A fitted model's guesses for materials that may not exist:

At the ML-r²SCAN+rVV10 shifted to the HSE06 gap level, SnReCl6 (space group P-3) shows a lowest photon energy with direct absorption coefficient α_dir ≥ 10 μm⁻¹ of 2.8 eV. According to ML-DFT (r2SCAN), Gd16Bi2O27 (space group C2/m) has an energy of the next same-spin conduction band above the lowest conduction band of 0.2 eV.